Machine-learning estimates, not calculations

## monoclinic HfO2, complex of an arsenic atom occupying a hafnium site and carbon at a hafnium site
estimated HSE06 results
binding energy when E_F lies at mid-gap: 1.01 eV

## α-Al2O3 in R-3c, extra O atom between lattice sites immediately neighbouring Cl on the O sublattice
ML-HSE06 results
binding energy (positive if they attract) (between neutral defects): 4.41 eV

## HfZrO4 in Pc, Ge_Hf substitutional defect and the Al_Hf substitutional defect on neighbouring sites, an ordered alloy
ML-predicted HSE06 results
binding energy of the complex formed via Al_Hf(0) + Ge_Hf(+1) → Al_Hf–Ge_Hf(+1): 0.53 eV

## zinc-blende ZnSe, Cu_Zn-V_Se complex
surrogate HSE06 results
remark: shallow levels aren't counted
position of the +1/-1 level above the VBM: 1.69 eV

## monoclinic ZrO2 in P21/c, substitutional Sn on the Zr site directly beside C on the Zr sublattice
ML-HSE06 results
energy gain upon C_Zr(-2) + Sn_Zr(-2) → C_Zr–Sn_Zr(-4): 0.4 eV

## 3C-SiC, carbon vacancy beside phosphorus in place of one silicon atom
ML-predicted HSE06 results
binding energy (positive if they attract) (between neutral defects): 1.38 eV

## MgO in Fm-3m, interstitial Na diffusion, rock-salt, charge +1
ML-r2SCAN results
hopping barrier for long-range diffusion: 1.02 eV

## rhombohedral LaAlO3, C_Al-V_La complex
ML-estimated HSE06 results
energy released by the reaction C_Al(+1) + v_La(-3) → C_Al–v_La(-2): 1.06 eV

## β-Ga2O3, Mo on the Ga sublattice as a nearest neighbour of a single Li atom replacing Ga
estimated HSE06 results
remark: shallow levels aren't counted
transition level above valence band (-1/-2): 4.08 eV

## wurtzite GaN in P63mc, nearest-neighbour pair of a single Si atom replacing N and Mo on the Ga sublattice
ML-predicted HSE06 results
E_B (neutral): 2.43 eV

## bulk 2H-MoS2, Nb on the Mo site next to Re on the Mo site
ML-HSE06 results
remark: shallow levels aren't counted
transition level above valence band (0/-1): 1.42 eV

## cubic GaAs, F_As substitutional defect and one F atom in place of a host As atom on neighbouring sites
ML-HSE06 results
remark: shallow levels aren't counted
transition level for +2/0 relative to the VBM: 0.65 eV

## diamond-cubic Ge in Fd-3m, extra Na atom between lattice sites paired with C at an interstitial site at nearest-neighbour distance
ML-HSE06 results
binding energy (positive if they attract) (Fermi level at the conduction band's bottom): 0.84 eV

## diamond cubic Si in Fd-3m, interstitial Fe next to interstitial vanadium (V, which isn't a vacancy)
surrogate HSE results
binding energy (neutral pair from neutral constituents, > 0 is attractive): 0.74 eV

## ZB InP, interstitial C beside a Sr atom occupying an In site
ML-HSE06 results
pair binding energy (Sr_In(-1) + C_i(0) → Sr_In–C_i(-1)): 0.47 eV

## β-Si3N4 in P63/m, C_Si-Zn_Si complex
ML-estimated HSE06 results
complex binding energy for total charge -2: 0.49 eV